Estimates for ideal, clean interfaces

* TaMoN (001) [P4/nmm]/Ta3Al2C (100) [P4132] junction: ML-predicted r²SCAN+rVV10 work of separation (WoS) 3.27 J m⁻²